None of the values below was calculated or measured; each is a machine-learned estimate of what the named method would yield. Some random noise has been added.

ML-estimated r2SCAN predicts the interfacial segregation energy for the Ga-on-Si substitution at the junction of LaSe (relaxed from COD 1539378) and Si(111) (remark: an idealized interface) to be -1.3 eV.
The ML-estimated HSE06 number for the incremental binding energy (separate cluster and interstitial minus the combined complex, all neutral) of the Ag_i defect bound to a dopant-vacancy complex of composition Te4V in Ge (Fd-3m) is 1.47 eV.
With ML-estimated r2SCAN, the segregation energy (minimum dopant energy over interface sites minus its energy within the semiconductor) for the Cu interstitial at the plane of contact between amorphous Tb2O3 and Si(001) (remark: an idealized interface; a learned potential made the glass) is -1.5 eV.
Next is a layer of Bi(0001) on a substrate of calcium hexaboride-type YB6(111) with B at an areal density of 7.8 nm^-2 sandwiched between them (remark: not checked against measurements), where ML-estimated r2SCAN puts the work of separation (relaxed, with the impurity staying on whichever surface gives the lower energy) at 0.28 J/m².
The ML-estimated HSE06 functional places the binding energy (energy released when two neutral defects form a neutral pair) for the first-neighbour pair formed by a vacant O site and interstitial Pd in wurtzite BeO at 6.3 eV.
For the Te-on-Ge substitution located at the Ge(001)/amorphous PrYO3 boundary (remark: an idealized interface; a learned potential made the glass), ML-estimated r2SCAN gives the segregation energy (dopant energy at the best interface site minus that inside the semiconductor) as about -3.4 eV.
This section concerns NiAl(110) deposited over Zr at a coverage of 0.43 ML on rock salt-type TaN(110) (remark: not checked against measurements), whose relaxed separation work in ML-estimated r2SCAN is 3.0 J/m2.
Our ML-estimated HSE06 estimate of the pair binding energy (energy of the isolated neutral defects minus that of the neutral pair) for a single Sc atom replacing Cd with O on the Te sublattice as its nearest neighbour in CdTe is 1.4 eV.
The binding energy (separated minus paired, all defects neutral) for Mo at a site normally held by Zn immediately neighbouring the Zn monovacancy in ZnS, according to ML-estimated HSE06, is 3.9 eV.
If you need the separation energy per unit area (after relaxation, impurity kept on the side that minimizes the energy) for Ni(111) in contact with matlockite-type LaOBr(001) across an interface containing Cr impurities at 4.7e14 cm⁻² (remark: not checked against measurements), ML-estimated r2SCAN gives 0.07 J/m².
The ML-estimated HSE06 pair binding strength (energy by which the neutral pair lies below its separate neutral constituents) for the 1NN complex of Si substituting for Ge with Cl at an interstitial site in germanium is 0.5 eV.
Question: For a single Si atom replacing O and an interstitial Li atom on neighbouring sites in wurtzite ZnO, what is the pair binding energy (energy of the isolated neutral defects minus that of the neutral pair) in ML-estimated HSE06? Answer: 1.47 eV.
The ML-estimated r2SCAN number for the dopant segregation energy (positive if the dopant prefers the semiconductor interior to every interface site) of Se at a site normally held by Ge at the plane of contact between Pt3Si and Ge(111) (remark: an idealized interface) is about -1.9 eV.
Q: What is the ML-estimated HSE06 neutral-pair binding energy for an extra C atom on the monolayer paired with Ta at a site normally held by Te at nearest-neighbour distance in monolayer MoTe2? A: about 1.64 eV.
The entry for the Fe interstitial captured by a vacancy left by a missing Se atom in ZnSe (F-43m) records the ML-estimated HSE06 binding energy (cost of moving the two defects far apart, all species neutral) as 1.8 eV.
Within the ML-estimated HSE06 approximation, the pair dissociation energy (energy needed to split the neutral pair into isolated neutral defects) for the P-on-Si substitution and interstitial S in adjacent positions in the Si lattice takes the value 0.4 eV.
The bulk-to-interface segregation energy for a single Ru interstitial at the boundary between Ge(111) and a film of Ni3Ge (remark: an idealized interface), according to ML-estimated r2SCAN, is about -2.48 eV.
